Surrogate-model predictions

Pm-3n Cr3Si(100) on P3121 IrGe4(10-11); surrogate r²SCAN+rVV10; work of separation: 3.2 J m-2
TiSe(10-10) (P6<sub>3</sub>/mmc)/IrSi(101) (Pnma); surrogate r²SCAN+rVV10; work of separation: 1.7 J m-2
ScAs(100) (Fm-3m)/Er<sub>2</sub>O<sub>2</sub>Se(01-11) (P-3m1); surrogate r²SCAN+rVV10 (remark: this method failed a lab check: work of separation); work of separation: 1 J m-2
Li(110) (Im-3m)/LaZn<sub>5</sub>(0001) (P6/mmm); surrogate r²SCAN+rVV10; work of separation: 2.1 J m-2
Pd(111) (Fm-3m)/Nb(100) (Im-3m); surrogate r²SCAN+rVV10; work of separation: 4.8 J m-2
AgScO<sub>2</sub>(0001) (R-3m)/CaZrO<sub>3</sub>(100) (Pnma); surrogate r²SCAN+rVV10; work of separation: 0.9 J m-2
BaSnO<sub>3</sub>(110) (Pm-3m)/DyCl<sub>3</sub>(010) (Cmcm); surrogate r²SCAN+rVV10; work of separation: 0.4 J m-2
Pm-3m TmAu(110) on I4/mmm Y2BiO2(101); surrogate r²SCAN+rVV10; work of separation: 1.7 J m-2
Fm-3m LaH2(111) on I-42d CuGaSe2(101); surrogate r²SCAN+rVV10 (remark: this method failed a lab check: work of separation); work of separation: 1.7 J m-2
Ru(0001) (P6<sub>3</sub>/mmc)/Nb<sub>6</sub>C<sub>5</sub>(021) (C2/m); surrogate r²SCAN+rVV10; work of separation: 4.1 J m-2
La<sub>2</sub>Zr<sub>2</sub>O<sub>7</sub>(110) (Fd-3m)/Sr<sub>3</sub>BiN(110) (Pm-3m); surrogate r²SCAN+rVV10; work of separation: 0.8 J m-2
Nb<sub>3</sub>Au(110) (Pm-3n)/Ag<sub>2</sub>ZnSiO<sub>4</sub>(010) (Pc); surrogate r²SCAN+rVV10 (remark: this method failed a lab check: work of separation); work of separation: 3 J m-2
Os(0001) on OsO2(101) (rutile structure); surrogate r²SCAN+rVV10 (remark: this method has passed no lab check, and failed one on pairs that react); work of separation: 3.2 J m-2
Y(0001)–polar orthorhombic hafnia-type ZrO<sub>2</sub>(100) interface; surrogate r²SCAN+rVV10 (remark: this method failed a lab check: a work of adhesion's change between two substrates); work of separation: 2.5 J m-2
P42/mnm TaO2(110) on Fd-3m LiZn(111); surrogate r²SCAN+rVV10; work of separation: 1.3 J m-2
B<sub>6</sub>O(10-11) (R-3m)/NaMgAs(001) (P4/nmm); surrogate r²SCAN+rVV10; work of separation: 0.8 J m-2